Machine-learning estimates, not calculations

At the ML-HSE06 level, Al on Hf's site next to interstitial Co in monoclinic HfO2 shows an energy released by the reaction Al_Hf(-1) + Co_i(0) → Al_Hf–Co_i(-1) of 0.69 eV.

According to surrogate HSE06, substitutional Ge on the Ga site with substitutional W on the Ga site as its nearest neighbour in wurtzite GaN has a binding energy of the complex formed via Ge_Ga(+1) + W_Ga(+2) → Ge_Ga–W_Ga(+3) of -0.89 eV.